Learned estimates of DFT results for known or invented materials (not calculations).

- Ca2YZn2 (space group #11): ML-DFT-r2SCAN reflectance (550 nm) 59.0 %
- Zr2RhZn3 (space group #166): ML-DFT-r2SCAN reflectance (550 nm) 55.2 %
- Ir2RhPt (space group Pmm2): ML-DFT-r2SCAN reflectance (550 nm) 77.4 %
- Y2PtSn2 (space group #12): ML-DFT-r2SCAN reflectance (550 nm) 46.3 %
- Sr5La5In4IrPd (space group #164): ML-DFT-r2SCAN reflectance (550 nm) 52.1 %
- BaCa2Mg2In2 (space group R-3m): ML-DFT-r2SCAN reflectance (550 nm) 52.6 %
- Ti2Co6Ir (space group C2/m): ML-DFT-r2SCAN reflectance (550 nm) 58.6 %
- Mg4Cu2AgB2Pt11 (space group R3): ML-DFT-r2SCAN reflectance (550 nm) 59.5 %